Approximate values: calculated results with some random noise added.

As for the complex formed by a missing La atom and a N dopant on an O site in rhombohedral lanthanum aluminate (remark: the host may rearrange around N_O–v_La(0)), the metastable transition level ε(1+/0) measured down from the CBM with approximate HSE06 comes out at 3.29 eV.
Applied to S on O's site next to a vacancy of O in wurtzite ZnO (P63mc), approximate HSE06 gives the metastable transition level ε(2+/1+) measured from the VBM as 1.9 eV.
Note that the approximate r2SCAN+rVV10 work of separation without relaxation for monolayer MoTe₂ in contact with Td-WTe₂ is about 0.5 J/m².
Estimated segregation energy E_seg from the GaN interior for the chlorine interstitial at the interface between Al₀.₂₅Ga₀.₇₅N and the GaN(0001) substrate (areal density 2.85 × 10¹⁴ cm⁻²) (remark: a nearly equal site gives another shift) (approximate HSE06): -0.18 eV.
For reference, the approximate r2SCAN+rVV10 work of interfacial separation for hexagonal NbN(101̄0) on top of orthorhombic NiSi(111) is 2.6 J/m².
Modelling B in place of Ge or Si at the interface of Ge on Si(110) (1.59×10¹⁴ per cm²) with approximate r2SCAN, one finds that the E(impurity at interface) − E(impurity in bulk Ge) is about 0.06 eV.
